Machine-learning estimates, not calculations

Crystal, Space group, System, Method, Remark, Result
monoclinic HfO2, P21/c, Na_Hf-Zr_Hf complex, ML-estimated hybrid DFT (HSE06), shallow levels aren't counted, transition level above valence band (0/-1) 0.85 eV
GaN, -, In_Ga-Cu_i complex, ML-estimated hybrid DFT (HSE06), shallow levels aren't counted, transition level above valence band (+1/-1) 3.11 eV
θ-Al2O3, C2/m, defect pair of Fe at the Al position and a vanadium interstitial defect, estimated hybrid DFT (HSE06), shallow levels aren't counted, transition level above valence band (+1/0) 3.79 eV
monoclinic ZrHfO4, Pc, "Ge_Hf-K_Zr complex, ordered alloy structure", estimated hybrid DFT (HSE06), shallow levels aren't counted, transition level above valence band (-1/-3) 1.97 eV
3C-SiC, F-43m, S on Si's site next to Zn on C's site, estimated hybrid DFT (HSE06), shallow levels aren't counted, transition level above valence band (+2/+1) 0.18 eV